ML-r²SCAN gives triclinic Pr2GeO4(CN2) (P-1) an ε_inf of 3.88.
ML-r²SCAN predicts that the (Ru_Zr + Zr_Ru) defect complex in cubic Zr4Ru7P6 (Im-3m) (charge: 0) has a formation energy of a close antisite pair of 3.28 eV.
ML-r²SCAN gives V3Ba on an a-ZrO2 substrate (remark: a learned potential made the glass) an unrelaxed W_sep of 2.59 J/m^2.
ML-r2SCAN+U predicts that monoclinic MgInMoO4 (P2_1/m) has a mh* of 3.7 m_e.
ML-r2SCAN with HSE06's shift predicts that hafnium niobium oxynitride glass (Nb/(Hf+Nb) = 0.49, N/(N+O) = 0.7) (remark: a learned potential made the glass; this method failed a lab check) has a predicted E_Tauc of 2.77 eV.
ML-r²SCAN gives a (0001)-oriented rhombohedral Y12Cu9TcMo3Rh3 surface (R3m) a work function φ of 2.87 eV.
ML-HSE predicts that Ba3Fe2TeO9 (P-3m1) has an ε_inf of 4.59.
ML-r2SCAN with HSE06 band edges gives a phosphorus vacancy defect (Vac_P) in monoclinic Cd2Si2AsP3 (C2) (remark: further charges may be stable) a (0/1+) CTL above the VBM of 0.77 eV.
ML-r²SCAN gives crystalline Mo3Ir on an a-HfO2 substrate (remark: a learned potential made the glass) an unrelaxed W_sep of 2.87 J/m^2.
ML-r²SCAN predicts that a (102)-oriented tetragonal Sr2LaAu surface (P4mm) has a work function φ of 2.72 eV.
ML-r2SCAN with HSE06's shift predicts that Ta0.58Zr0.37Ba0.05O2.24 glass (remark: a learned potential made the glass; this method failed a lab check) has a predicted E_Tauc of 4.79 eV.
ML-r²SCAN gives the Zr3Si2/gallium antimonide (110) interface an interface energy E_int of 0.69 J/m^2.
ML-r2SCAN+rVV10 gives monolayer SnO on ZrN(100) an unrelaxed work of adhesion of 0.93 J/m^2.
ML-r²SCAN predicts that a neutral palladium vacancy defect (Vac_Pd) in tetragonal Y2Pd2In (P4/mbm) (Pd-rich conditions) has a formation energy E_f of 1.70 eV.
ML-r2SCAN+rVV10 gives a (100)-oriented triclinic C21H19P surface (P1) an ionization potential of 5.03 eV.
ML-HSE gives tetragonal Mn2BeSi3 (P4mm) a predicted Eg of 1.09 eV.